Machine-learning estimates, not calculations

crystal; space group; case; theory; remark; transition level above valence band (+1/0) [eV]
diamond-cubic Ge; Fd-3m; Ru on Ge's site next to interstitial Cu; ML-predicted HSE06; shallow levels aren't counted; 0.73